Machine-learning estimates, not calculations

ML-predicted hybrid DFT (HSE06) gives Al on Ga's site next to Fe on Ga's site in beta-Ga2O3 (C2/m) (remark: shallow levels aren't counted) a donor ionization energy (+/0) of 3.51 eV.
ML-estimated hybrid DFT (HSE06) gives Na migration by the vacancy mechanism in Si (Fd-3m) (diamond-cubic, on Si's site, paired with a vacancy of Si, charge +1) a migration barrier of 2.04 eV.